Rough figures, taken from calculations and perturbed at random

Within approximate HSE, a N_O-Al_Zn pair in InGaZnO4 (IGZO) (P2/m) (ordered alloy phase) is found to have a binding energy for neutral defects (positive means attraction) of 1.8 eV. Within approximate HSE, an In_Ge-Ga_Ge pair in Ge (germanium) is found to have a binding energy for Ga_Ge^{-1} + In_Ge^{-1} + h⁺ → (Ga_Ge–In_Ge)^{-1} (positive means attraction) of -0.71 eV.